These calculated values have been blurred a little, so none is exact

We ran approximate HSE on a Si-on-Al substitution complexed with a Ga-on-Al substitution in θ-Al2O3 and found that its association energy for Fermi level at the valence band maximum (energy released on pairing) is 0.02 eV.

We ran approximate HSE on N on O's site next to N on O's site in cubic Sc2O3 (Ia-3) and found that its association energy for neutral pair from neutral constituents (energy released on pairing) is 1.6 eV.

We ran approximate HSE on a Ga vacancy complexed with a Be-on-Ga substitution in cubic GaSb (remark: Be_Ga–v_Ga(-1) may not be converged) and found that its association energy for neutral pair from neutral constituents (energy released on pairing) is -0.08 eV.

We ran approximate HSE on F on O's site next to Mo on In's site in bixbyite In2O3 (Ia-3) and found that its association energy for neutral pair from neutral constituents (energy released on pairing) is 0.07 eV.

We ran approximate HSE on the H interstitial complexed with a Sb-on-Si substitution in zinc-blende SiGe (F-43m) (an ordered alloy) (remark: Sb_Si–H_i(0) can rearrange into a lower defect; Sb_Si–H_i can rearrange into a lower defect) and found that its association energy for Sb_{Si}[+] + H_{i}[−] -> (Sb_{Si}-H_{i})[0] (energy released on pairing) is 0.89 eV.

We ran approximate HSE on Ga on As's site next to Ga on As's site in zinc-blende GaAs (F-43m) and found that its association energy for Ga_{As}[+] + Ga_{As}[+] -> (Ga_{As}-Ga_{As})[2+] (energy released on pairing) is 0.71 eV.

When a Ta-on-Hf substitution complexed with a C-on-O substitution in monoclinic HfO2 is calculated with approximate HSE, the association energy for C_{O}[2−] + Ta_{Hf}[0] -> (C_{O}-Ta_{Hf})[2−] (energy released on pairing) is 0.46 eV.

We ran approximate HSE on S on C's site next to Ti on Si's site in 4H-SiC (P63mc) and found that its association energy for neutral pair from neutral constituents (energy released on pairing) is 1.43 eV.

When a Ta-on-Hf substitution complexed with a Si-on-Hf substitution in HfZrO4 (Pc) (an ordered alloy) is calculated with approximate HSE, the association energy for Fermi level in the middle of the gap (energy released on pairing) is 0.71 eV.

We ran approximate HSE on a N-on-O substitution complexed with a La-on-Hf substitution in hafnon (HfSiO4) and found that its association energy for La_{Hf}[−] + N_{O}[−] -> (La_{Hf}-N_{O})[2−] (energy released on pairing) is -0.53 eV.

We ran approximate HSE on an O vacancy complexed with a Zn-on-Ga substitution in β-Ga2O3 and found that its association energy for Zn_{Ga}[−] + V_{O}[2+] -> (Zn_{Ga}-V_{O})[+] (energy released on pairing) is 1.09 eV.

We ran approximate HSE on O on N's site next to interstitial H in BN (F-43m) and found that its association energy for O_{N}[+] + H_{i}[+] -> (O_{N}-H_{i})[2+] (energy released on pairing) is -0.69 eV.

We ran approximate HSE on a Hf-on-Y substitution complexed with an Al-on-Y substitution in C-type Y2O3 and found that its association energy for Al_{Y}[0] + Hf_{Y}[0] -> (Al_{Y}-Hf_{Y})[0] (energy released on pairing) is 0.81 eV.

We ran approximate HSE on a Sn-on-Ga substitution complexed with an Al-on-Ga substitution in InGaZnO4 (P2/m) (an ordered alloy) and found that its association energy for Fermi level in the middle of the gap (energy released on pairing) is 0.12 eV.

When a N vacancy complexed with a Sc-on-Al substitution in wurtzite AlN (P63mc) is calculated with approximate HSE, the association energy for Sc_{Al}[0] + V_{N}[2−] -> (Sc_{Al}-V_{N})[2−] (energy released on pairing) is 1.82 eV.

We ran approximate HSE on a P vacancy complexed with an In vacancy in ZB InP (remark: v_In can rearrange into a lower defect) and found that its association energy for V_{In}[3−] + V_{P}[+] -> (V_{In}-V_{P})[2−] (energy released on pairing) is 1.88 eV.

When the H interstitial complexed with a Si-on-Ge substitution in tetragonal GeO2 is calculated with approximate HSE, the association energy for Si_{Ge}[0] + H_{i}[+] -> (Si_{Ge}-H_{i})[+] (energy released on pairing) is 0.01 eV.

We ran approximate HSE on a Zn-on-Ga substitution complexed with a F-on-N substitution in wurtzite GaN (P63mc) and found that its association energy for F_{N}[0] + Zn_{Ga}[−] -> (F_{N}-Zn_{Ga})[−] (energy released on pairing) is 0.82 eV.

When the H interstitial complexed with a native F interstitial in cubic CaF2 is calculated with approximate HSE, the association energy for Fermi level at the conduction band minimum (energy released on pairing) is -0.16 eV.

We ran approximate HSE on a N-on-O substitution complexed with an In-on-Sn substitution in rutile SnO2 (P42/mnm) and found that its association energy for In_{Sn}[−] + N_{O}[0] -> (In_{Sn}-N_{O})[−] (energy released on pairing) is -0.15 eV.

We ran approximate HSE on an O vacancy complexed with an O vacancy in hexagonal La2O3 and found that its association energy for V_{O}[0] + V_{O}[0] -> (V_{O}-V_{O})[0] (energy released on pairing) is -0.27 eV.

We ran approximate HSE on a S-on-O substitution complexed with an As-on-Si substitution in α-quartz SiO2 (P3221) and found that its association energy for As_{Si}[0] + S_{O}[0] -> (As_{Si}-S_{O})[0] (energy released on pairing) is 1.46 eV.

We ran approximate HSE on Zn on Si's site next to interstitial O in diamond cubic Si (Fd-3m) and found that its association energy for neutral pair from neutral constituents (energy released on pairing) is 0.96 eV.

When a P-on-Se substitution complexed with a N-on-Se substitution in 2H-WSe2 (P63/mmc) is calculated with approximate HSE, the association energy for neutral pair from neutral constituents (energy released on pairing) is 0.5 eV.

We ran approximate HSE on a Mg-on-Ti substitution complexed with a Mg-on-Ti substitution in tetragonal SrTiO3 (remark: sensitive to the host's soft mode; the perfect host can distort, which the reference lacks; the host may rearrange around Mg_Ti–Mg_Ti(0); the host may rearrange around Mg_Ti(0)) and found that its association energy for Fermi level at the host's own trapped hole's level (energy released on pairing) is 0.12 eV.

When a Zr vacancy complexed with a Ta-on-Zr substitution in monoclinic ZrO2 (P21/c) is calculated with approximate HSE (remark: the host may rearrange around Ta_Zr–v_Zr(+1); the host may rearrange around v_Zr(0); v_Zr can rearrange into a lower defect), the association energy for Ta_{Zr}[+] + V_{Zr}[0] -> (Ta_{Zr}-V_{Zr})[+] (energy released on pairing) is -0.1 eV.

When N on Ge's site next to interstitial F in diamond-cubic Ge (Fd-3m) is calculated with approximate HSE, the association energy for neutral pair from neutral constituents (energy released on pairing) is 1.1 eV.

We ran approximate HSE on a S-on-P substitution complexed with a S-on-P substitution in 3C-GaP (remark: the host may rearrange around S_P–S_P(0)) and found that its association energy for S_{P}[+] + S_{P}[+] + 2 e⁻ -> (S_{P}-S_{P})[0] (energy released on pairing) is 1.41 eV.

We ran approximate HSE on a Na-on-Sn substitution complexed with a F-on-O substitution in alpha-SnO and found that its association energy for neutral pair from neutral constituents (energy released on pairing) is 1.44 eV.

When a Zn vacancy complexed with an Al-on-Zn substitution in zincite (ZnO) is calculated with approximate HSE, the association energy for Al_{Zn}[+] + V_{Zn}[0] -> (Al_{Zn}-V_{Zn})[+] (energy released on pairing) is 0.65 eV.